Calculated results with some random noise added

Crystal; Space group; System; Functional; Binding energy of the complex (energy released on pairing) for E_F at the CBM [eV]
wurtzite gallium nitride; #186; arsenic-silicon pair (AsN–SiGa); approximate DFT-HSE06; -0.33